Estimates for ideal, clean interfaces

When PtSb(10-10) [P63/mmc] grown on NbIr(110) [P4/mmm] is calculated with ML-r2SCAN+rVV10, the work of separation per unit area is 3.2 J/m².
We ran ML-r2SCAN+rVV10 on Pd3Sn(111) [Pm-3m] grown on GeSb2Te4(0001) [R-3m] (remark: this method failed a lab check: work of separation) and found that its work of separation per unit area is 1 J/m².
When Lu(10-10) [P63/mmc] grown on MgF2(110) [P42/mnm] is calculated with ML-r2SCAN+rVV10 (remark: this method failed a lab check: work of separation), the work of separation per unit area is 1.1 J/m².
We ran ML-r2SCAN+rVV10 on Fm-3m NbC(100) on P-3m1 Ni2In3(0001) and found that its work of separation per unit area is 1.3 J/m².